crystal & space group & functional & hole mass [m_e] \\
\hline
C7F16Br2O4 & P21, #4 & ML-r2SCAN+rVV10 & 21.4 \\